# Learned estimates of DFT results for real and hypothetical materials (not calculations)

[ML-G0W0 with spin-orbit coupling] orthorhombic InLaSr2Se5 [Cmc2_1]: estimated Eg = 2.4 eV